Estimates, from a fitted model

For each compound: ML-estimated lattice part of the thermal conductivity [W m⁻¹ K⁻¹]; ML-estimated volume per atom [Å³/atom]; ML-estimated Knoop hardness [GPa]; ML-estimated bulk modulus [GPa]; ML-estimated tensile modulus [gigapascals]
Sr5Mn2Cd6Sb10: 0.90 29 1.92 43.2 53
TiV2RuW5: 18.6 15.1 8.6 258 300
Ca5Li2Sb6: 1.42 28 2.20 39.6 55
Cu0.01Bi2Se1.3Te0.7O: 0.77 25 1.16 54 57
La3HfMg5: 2.31 28 2.15 42.0 56
MnNi0.1Cu0.9Sb: 2.59 18.6 3.54 66 90
Si0.96Ge0.04SbTe3: 0.85 32 1.17 31.4 36
Ce0.91Sb11.97Rh0.69Fe3.31: 1.45 22 4.42 90 140
IrCuSb6: 2.70 26 3.93 79 100
Zr2Ni2GaSb: 6.6 17.9 7.2 128 170
Eu2MnAs2: 2.07 26 3.25 45.7 74
RhSb2Ta: 4.61 20 5.1 134 160
RuBi3: 1.29 26 1.73 61 62
Nd2TeI: 2.74 32 1.74 47.0 51
Pnma InCuP: 2.70 18.2 3.88 79 100
Cd3NiS5: 1.71 21 2.14 58 62
Er11Ge9Pd4: 3.47 21 5.3 94 130
Ca3Sn2Sb4: 1.35 30 2.47 41.7 58
Ba3Ga6ZnSe13: 1.08 28 2.62 34.3 50
Ba0.92Fe3.75Ru0.25Sb12.04: 1.76 23 4.35 91 130
SrAg2Te2: 0.61 28 0.87 42.4 39
Im-3 CrP1.82As1.18: 9.6 15.6 8.2 110 180
MgTi(ZrSb)2: 5.6 21 4.78 94 130
SnIrS: 12.4 18.5 8.1 145 200